Learned estimates of DFT results for materials that may not exist.

Calculations on the (112) surface of Ca6RhAu5 (Immm) with ML-DFT-r2SCAN yield a work function Φ of 2.88 eV. With ML-DFT-r2SCAN, we obtain for tetragonal Al<sub>2</sub>CFe<sub>5</sub>(101) surface (I4/mcm) a work function Φ of 4.35 eV.